# ML estimates for materials that may not exist (not simulated directly)

Calculations on the point defect O_Al in monoclinic Ba₂CaAl₂As₄ (space group C2/m, no. 12) with ML-HSE06 (remark: further charges may be stable) yield a (0/+1) CTL above the VBM of 0.2 eV.
Calculations on the point defect F_Se in triclinic TeSe (space group P1, no. 1) with ML-r2SCAN+rVV10 with HSE06 band edges (remark: further charges may be stable) yield a (0/+1) CTL above the VBM of 0.5 eV.
Calculations on the point defect Hᵢ in α-Mg₂C₃ with ML-r2SCAN with HSE06 band edges (remark: further charges may be stable) yield a (0/+1) CTL above the VBM of 1.4 eV.
With ML-r2SCAN with HSE06 band edges, we obtain for Mg on P's site in BeGeP2 (space group I-42d) (remark: further charges may be stable) a (0/+1) CTL above the VBM of 0.7 eV.
With ML-r2SCAN+rVV10 with HSE06 band edges, we obtain for interstitial Rb in RbMg4Bi3 (space group P4/mmm) (remark: further charges may be stable) a (0/+1) CTL above the VBM of 0.9 eV.
Calculations on the point defect Cl_Se in hexagonal SeO₂ (space group P6₃/m, no. 176) with ML-HSE06 (remark: further charges may be stable) yield a (0/+1) CTL above the VBM of 2.3 eV.
Calculations on Se on Sb's site in Sr3AlSb3 (space group Cmce) with ML-r2SCAN+rVV10 with HSE06 band edges (remark: further charges may be stable) yield a (0/+1) CTL above the VBM of 1.0 eV.
Calculations on the point defect In_Cd in orthorhombic Na₂CdSnTe₂S₂ (space group Fmm2, no. 42) with ML-HSE06 (remark: further charges may be stable) yield a (0/+1) CTL above the VBM of 1.4 eV.